ML-r2SCAN+rVV10 predicts that ZrPtGe(001) (Pnma) with a MnAs(10-10) (P6_3/mmc) overlayer (remark: this method failed a lab check) has an ideal work of separation of 2.22 J/m².

ML-r2SCAN+rVV10 gives AlInAs2(100) (P-4m2) [zincblende (110)] with a Zr2Ni(211) (I4/mcm) overlayer (remark: this method failed a lab check) an ideal work of separation of 2.51 J/m².

ML-r2SCAN+rVV10 predicts that Ga2O3(0001) (R-3c) with a Cu2SnTe3(010) (Imm2) overlayer (remark: this method failed a lab check) has an ideal work of separation of 0.45 J/m².

ML-r2SCAN+rVV10 gives Pm-3m Mg3NF3(100) on I4/mmm OsAl2(110) (remark: this method failed a lab check) an ideal work of separation of 1.21 J/m².

ML-r2SCAN+rVV10 gives Im-3m V(100) on P3221 SiO2(10-10) (remark: this method failed a lab check) an ideal work of separation of 3.37 J/m².

ML-r2SCAN+rVV10 gives YScO3(110) (Pnma) with a Th(100) (Fm-3m) overlayer (remark: this method failed a lab check) an ideal work of separation of 1.80 J/m².

ML-r2SCAN+rVV10 predicts that Fm-3m Cu(111) on I4/mmm NbGa3(001) (remark: this method failed a lab check) has an ideal work of separation of 3.17 J/m².

ML-r2SCAN+rVV10 predicts that La2Zr2O7(110) (Fd-3m) with a Bi2O2Se(112) (I4/mmm) overlayer (remark: this method failed a lab check) has an ideal work of separation of 0.81 J/m².